According to ML-r²SCAN+U+rVV10 and HSE06, Rb3Ti2VBr9 in P21/m has an electronic permittivity of 3.4.

According to ML-r²SCAN+rVV10 with HSE06 band edges, manganese antimonide (10-10) on a hexagonal boron nitride (0001) substrate (remark: this method failed a lab check) has an electron barrier of 3.3 eV.

According to ML-r²SCAN+rVV10 on a learned potential's paths, vacancy-mediated Be self-diffusion in beryllium selenide (BeSe) in P63mc (ion charge: 2, path: the easiest) has a migration barrier of 1.5 eV.

At the ML-r²SCAN+rVV10 level, KRb4I5 in R-3m shows a hole mass of 2.9 m_e.

At the ML-r²SCAN+rVV10 with HSE06 band edges level, the tin(100)/silicon nitride (10−10) (β-silicon nitride type) interface shows an electron barrier of 3.5 eV.

At the ML-r²SCAN+rVV10 level, a two-layer NiHI slab (remark: this method failed a lab check) shows a work of separation of 0.26 J/m².

According to ML-r²SCAN+rVV10, a potassium tetrafluoroaluminate (001)/silicon(100) stack (remark: this method failed a lab check) has a work of separation of 0.1 J/m².

At the ML-r²SCAN level, the (10-10) surface of ZnReN2 in P63mc shows an adsorption energy of OH by r2SCAN of -1.5 eV.